# Machine-learning estimates for real and hypothetical materials (not simulated directly)

1. interface of GaAs with In0.1875Ga0.8125As0.25P0.75, strained to GaAs (110): ML-HSE06+SOC (remark: this method failed a lab check) valence-band edge of GaAs above that of In0.1875Ga0.8125As0.25P0.75 0.28 eV
2. Hf3Ta3Sn2C4 (hafnium tantalum tin carbide) in P-3m1: ML-r2SCAN G 114 GPa
3. double-layer TaBiSe3: ML-r2SCAN+rVV10 (remark: this method failed a lab check) work of adhesion 0.322 J/m²
4. crystalline Ti3Tl on amorphous HfO2 with 7 O/nm² between them: ML-r2SCAN (remark: a learned potential made the glass; this method failed a lab check) metal gate effective work function 3.76 eV
5. KBeScSe3 (potassium beryllium scandium selenide) in Cmcm: ML-r2SCAN hole eff. mass 0.54 m_0
6. Gd2Mn2O7 in Fd-3m: ML-HSE06 predicted E_g 2.56 eV
7. U-Ni-Ga compound UNiGa2 in Cmcm, (111) surface: ML-r2SCAN specific surface energy 1.49 J/m²
8. amorphous Se0.34Te0.34Ge0.32: ML-r2SCAN+D3 (remark: a learned potential made the glass) predicted energy gap excluding band tails 1.16 eV